Estimated by a model fitted to DFT

K2S(111) with a Mo3Ge(111) overlayer; ML-estimated r2SCAN+rVV10 (remark: this method failed a lab check: work of separation); work of separation 0.71 J/m²
Fm-3m PtSn2(110) on Pm-3m TmMg(110); ML-estimated r2SCAN+rVV10; work of separation 2.51 J/m²